Machine-learning estimates, not calculations

- monoclinic HfO2 (space group P21/c), P on O's site next to interstitial F: ML-HSE06 (remark: shallow levels aren't counted) trap level Et − Ev (4+/2+) 2.13 eV
- Si (space group Fd-3m), Ni migration by the interstitial mechanism, diamond-cubic, charge +2: surrogate HSE06 migration barrier 0.59 eV
- diamond (C), complex formed by a Li interstitial defect and a substitutional N dopant: ML-estimated HSE06 binding energy (positive means attraction) for (N_C-Li_i)^{••} from N_C^{•} + Li_i^{•} -0.99 eV
- Al2O3 (space group R-3c), C migration by the vacancy mechanism, corundum, on O's site, paired with a vacancy of O, charge +2: surrogate r2SCAN migration barrier 2.4 eV